ML estimates for possibly hypothetical materials.

Compound & Space group & Theory & E$_{f}$ [eV/atom] \\
\hline
La$_{4}$AsP$_{2}$Se & #10 & ML-r²SCAN+rVV10 & -2.01 \\
thallium neptunium tin chloride (TlNpSn$_{2}$Cl$_{8}$) & #2 & ML-r²SCAN+rVV10 & -1.60 \\
Ca$_{4}$BiSbPd$_{6}$Au$_{6}$ & #82 & ML-r²SCAN & -0.60 \\
Pd$_{4}$Pt$_{2}$Au$_{3}$Bi intermetallic & #99 & ML-r²SCAN+rVV10 & -0.10 \\
yttrium magnesium antimonide (Y$_{3}$MgSb) & #69 & ML-r²SCAN+rVV10 & -0.55 \\
CrTiO$_{4}$(SO$_{4}$) & #1 & ML-r²SCAN & -2.00 \\
Na$_{2}$BiBSe$_{4}$ & #14 & ML-r²SCAN & -0.71 \\
calcium magnesium niobium oxide (Ca$_{5}$Mg$_{4}$Nb$_{6}$O$_{24}$) & #70 & ML-HSE06 & -2.94 \\